Surrogate-model predictions

With ML-predicted r2SCAN+rVV10, we obtain for Pm-3m ThRh3(100) on P42/mnm TaO2(100) a work of separation of 2.19 J/m².
With ML-predicted r2SCAN+rVV10, we obtain for Ce (111) on an Y-terminated aluminium diboride-structured YB2 (0001) substrate (remark: this method has passed no lab check, and failed one on pairs that react) a work of separation of 1.79 J/m².
Calculations on I4/m Ti5Se4 (100) on P6_3/mmc MoS2 (0001) with ML-predicted r2SCAN+rVV10 (remark: this method failed a lab check: work of separation) yield a work of separation of 0.3 J/m².
Calculations on P2_1/c MoO2 (010) on P4_2/mnm TiO2 (100) with ML-predicted r2SCAN+rVV10 (remark: this method failed a lab check: work of separation) yield a work of separation of 1.98 J/m².
With ML-predicted r2SCAN+rVV10, we obtain for I4/mcm CuAl2 (110) on I4/mcm CoSn2 (101) a work of separation of 1.73 J/m².
Calculations on Ir (001) on an anti-rutile-structured Ti2N (110) substrate with ML-predicted r2SCAN+rVV10 (remark: this method has passed no lab check, and failed one on pairs that react) yield a work of separation of 5.18 J/m².
Calculations on I4/mcm Mo2B (101) on P-6m2 ZrTe (10-11) with ML-predicted r2SCAN+rVV10 yield a work of separation of 3.57 J/m².
With ML-predicted r2SCAN+rVV10, we obtain for Fm-3m Ag (100) on P-6m2 ZrTe (11-20) a work of separation of 1.39 J/m².
Calculations on Pm-3m VRh3 (110) on Fddd BaAu2P4 (001) with ML-predicted r2SCAN+rVV10 (remark: this method failed a lab check: work of separation) yield a work of separation of 3.55 J/m².
Calculations on Pnma Ni2Si (100) on Fm-3m Th (100) with ML-predicted r2SCAN+rVV10 yield a work of separation of 3.93 J/m².
With ML-predicted r2SCAN+rVV10, we obtain for P3_121 Se (10-10) on P6_3mc CuI (10-10) a work of separation of 0.26 J/m².
Calculations on Pm-3m HfRu (100) on P6_3/mmc Li3As (0001) with ML-predicted r2SCAN+rVV10 (remark: this method failed a lab check: work of separation) yield a work of separation of 1.97 J/m².
With ML-predicted r2SCAN+rVV10, we obtain for P6/mmm BaAg5 (0001) on P4/nmm PbBrF (001) (remark: this method failed a lab check: work of separation) a work of separation of 0.44 J/m².
Calculations on R-3c Ti2O3 (11-20) on P6_3/mmc Ti (0001) with ML-predicted r2SCAN+rVV10 yield a work of separation of 3.5 J/m².
Calculations on CuAu (101) on a MgB-terminated aluminium diboride-structured MgB2 (10−14) substrate with ML-predicted r2SCAN+rVV10 (remark: this method has passed no lab check, and failed one on pairs that react) yield a work of separation of 2.43 J/m².
With ML-predicted r2SCAN+rVV10, we obtain for P2_12_12_1 As2O5 (100) on Fd-3m ZnGa2O4 (100) a work of separation of 1.73 J/m².
With ML-predicted r2SCAN+rVV10, we obtain for Pm-3m MgAg (110) on P-6m2 MoP (0001) a work of separation of 3.03 J/m².
With ML-predicted r2SCAN+rVV10, we obtain for CuAu(101) on CaSnO3(001) (orthorhombic perovskite structure) (remark: this method failed a lab check: a work of adhesion's change between two substrates) a work of separation of 1.19 J/m².
Calculations on F-43m HfPdSn (100) on F-43m CdTe (110) with ML-predicted r2SCAN+rVV10 yield a work of separation of 1.24 J/m².
Calculations on Pm-3m VRh3 (100) on Im-3m Ta (100) with ML-predicted r2SCAN+rVV10 yield a work of separation of 5.11 J/m².
Calculations on P4_2/mnm IrO2 (101) on Cmcm TiSi2 (001) with ML-predicted r2SCAN+rVV10 yield a work of separation of 4.11 J/m².
Calculations on P6/mmm YB2 (11-20) on F-43m InP (100) with ML-predicted r2SCAN+rVV10 (remark: this method failed a lab check: work of separation) yield a work of separation of 2.29 J/m².
Calculations on Fm-3m PbF2 (110) on C2/m MgMoO4 (110) with ML-predicted r2SCAN+rVV10 yield a work of separation of 0.45 J/m².
Calculations on P6_3/mmc Zr (0001) on P-31c Ti3O (0001) with ML-predicted r2SCAN+rVV10 yield a work of separation of 3.89 J/m².
With ML-predicted r2SCAN+rVV10, we obtain for Pm-3m SrMg (100) on Pnma SrNbO3 (010) a work of separation of 2.12 J/m².
With ML-predicted r2SCAN+rVV10, we obtain for C2/m Ni3Sn4(001) on Fm-3m AcH2(110) a work of separation of 1.56 J/m².
Calculations on P4_2/mnm RuO2 (100) on Fm-3m ZrN (100) with ML-predicted r2SCAN+rVV10 yield a work of separation of 3.04 J/m².
With ML-predicted r2SCAN+rVV10, we obtain for Cmcm VB (010) on Pm-3m NbO (110) a work of separation of 2.59 J/m².
Calculations on I4/mcm Ta5Si3 (110) on Pmmn TaNi3 (100) with ML-predicted r2SCAN+rVV10 yield a work of separation of 4.54 J/m².
With ML-predicted r2SCAN+rVV10, we obtain for Sb (0001) on an orthorhombic perovskite-structured SrSnO3 (001) substrate (remark: this method failed a lab check: a work of adhesion's change between two substrates) a work of separation of 0.62 J/m².
Calculations on P6_3/mmc Pr (0001) on P6_3/mmc Er (0001) with ML-predicted r2SCAN+rVV10 yield a work of separation of 2.15 J/m².
Calculations on I4/mmm WSi2 (001) on P6_3/mmc Zr (10-11) with ML-predicted r2SCAN+rVV10 yield a work of separation of 4.22 J/m².